Estimates for ideal, clean interfaces

Q: What does ML-estimated r2SCAN+rVV10 give for cubic dititanium carbide (110)/rhombohedral zinc hexafluorostannate (01-12) (remark: this method failed a lab check: work of separation)?
A: The work of separation (WoS) is 3.82 J/m².

Task: estimate the ML-estimated r2SCAN+rVV10 result for Pm-3n Nb3Sn(100) on Fm-3m Cu(100).
Answer: work of separation (WoS) 3.15 J/m²

Task: estimate the ML-estimated r2SCAN+rVV10 result for Pnma HfSi(210) on P6/mmm YGa2(10-11).
Answer: work of separation (WoS) 2.13 J/m²

Q: What does ML-estimated r2SCAN+rVV10 give for Fm-3m Pd(100) on Fm-3m Pb(100)?
A: The work of separation (WoS) is 2.87 J/m².

Q: What does ML-estimated r2SCAN+rVV10 give for trigonal nickel ditelluride (0001)/rutile ruthenium dioxide (100)?
A: The work of separation (WoS) is 0.59 J/m².

Q: What does ML-estimated r2SCAN+rVV10 give for bcc lithium(110)/cubic cesium chloride (100) (remark: this method failed a lab check: work of separation)?
A: The work of separation (WoS) is 0.44 J/m².

Task: estimate the ML-estimated r2SCAN+rVV10 result for titanium disilicide (001) (Cmcm)/fcc palladium(100).
Answer: work of separation (WoS) 4.69 J/m²

Q: What does ML-estimated r2SCAN+rVV10 give for orthorhombic LaRh(001)/cubic LaZn(110)?
A: The work of separation (WoS) is 1.98 J/m².

Q: What does ML-estimated r2SCAN+rVV10 give for R-3m PtTe(0001) on Pnnm Ti2Se(100)?
A: The work of separation (WoS) is 1.55 J/m².

Q: What does ML-estimated r2SCAN+rVV10 give for trigonal SrMg₂Bi₂(0001)/cubic lead selenide (111)?
A: The work of separation (WoS) is 0.55 J/m².

Q: What does ML-estimated r2SCAN+rVV10 give for hexagonal PtSn(10-10)/hexagonal BaAg₅(11-21)?
A: The work of separation (WoS) is 1.56 J/m².

Q: What does ML-estimated r2SCAN+rVV10 give for rhombohedral RbLuS₂(10-14)/cubic barium stannate (110)?
A: The work of separation (WoS) is 0.94 J/m².

Q: What does ML-estimated r2SCAN+rVV10 give for tetragonal Ba₂Nb₅O₉(001)/tantalum nitride (10-10) (P-62m)?
A: The work of separation (WoS) is 2.57 J/m².

Q: What does ML-estimated r2SCAN+rVV10 give for cubic BaMoO₃(110)/cubic zinc selenide (110) (remark: this method failed a lab check: work of separation)?
A: The work of separation (WoS) is 1.04 J/m².

Q: What does ML-estimated r2SCAN+rVV10 give for tetragonal copper dialuminide (101)/orthorhombic AgCu₂PS₄(010) (remark: this method failed a lab check: work of separation)?
A: The work of separation (WoS) is 1.03 J/m².

Task: estimate the ML-estimated r2SCAN+rVV10 result for hexagonal neodymium(0001)/trigonal zirconium ditelluride (0001).
Answer: work of separation (WoS) 1.47 J/m²

Task: estimate the ML-estimated r2SCAN+rVV10 result for Fm-3m GeTe(110) on P4/nmm BiOI(001).
Answer: work of separation (WoS) 0.31 J/m²

Q: What does ML-estimated r2SCAN+rVV10 give for orthorhombic Zr₃AlN(010)/tetragonal potassium uranate (001) (remark: this method failed a lab check: work of separation)?
A: The work of separation (WoS) is 1.74 J/m².

Q: What does ML-estimated r2SCAN+rVV10 give for P63/mmc Ti(10-10) on Im-3m Fe(110)?
A: The work of separation (WoS) is 5.35 J/m².

Q: What does ML-estimated r2SCAN+rVV10 give for β-Mn-type Mo₃Al₂C(100)/titanium disilicide (010) (Cmcm)?
A: The work of separation (WoS) is 4.05 J/m².

Task: estimate the ML-estimated r2SCAN+rVV10 result for cubic MgAu(111)/orthorhombic dinickel germanide (100).
Answer: work of separation (WoS) 2.38 J/m²

Q: What does ML-estimated r2SCAN+rVV10 give for tetragonal germanium dioxide (110)/hexagonal chromium disilicide (10-10)?
A: The work of separation (WoS) is 2.17 J/m².

Task: estimate the ML-estimated r2SCAN+rVV10 result for fcc gold(110)/trigonal lanthanum oxide (0001) (remark: this method failed a lab check: work of separation).
Answer: work of separation (WoS) 0.85 J/m²

Q: What does ML-estimated r2SCAN+rVV10 give for α-V₂C(110)/orthorhombic zirconium monosilicide (001)?
A: The work of separation (WoS) is 3.58 J/m².

Task: estimate the ML-estimated r2SCAN+rVV10 result for P63/mmc Ti(0001) on Pnma PdSi(111).
Answer: work of separation (WoS) 4.29 J/m²

Q: What does ML-estimated r2SCAN+rVV10 give for rhombohedral RbTbS₂(10-14)/α-Mg₃Sb₂(10-11)?
A: The work of separation (WoS) is 0.7 J/m².

Task: estimate the ML-estimated r2SCAN+rVV10 result for tin(100)/lanthanum scandate (010) (remark: this method failed a lab check: a work of adhesion's change between two substrates).
Answer: interfacial cleavage energy 1.12 J/m²

Task: estimate the ML-estimated r2SCAN+rVV10 result for tetragonal barium titanate (210)/tin selenide (100) (Pnma).
Answer: work of separation (WoS) 0.78 J/m²

Task: estimate the ML-estimated r2SCAN+rVV10 result for tetragonal Hf₂Ge(112)/rhombohedral Pt₂Te₃(0001).
Answer: work of separation (WoS) 1.93 J/m²

Task: estimate the ML-estimated r2SCAN+rVV10 result for Pmmn Cu3Al(021) on P63/mmc Ta2AlC(0001).
Answer: work of separation (WoS) 4.41 J/m²

Task: estimate the ML-estimated r2SCAN+rVV10 result for B2 TbMg(110)/MAX-phase Ti₂GaN(0001).
Answer: work of separation (WoS) 2.89 J/m²

Q: What does ML-estimated r2SCAN+rVV10 give for Fm-3m NdTe(100) on P63mc MgTe(10-10) (remark: this method failed a lab check: work of separation)?
A: The work of separation (WoS) is 0.5 J/m².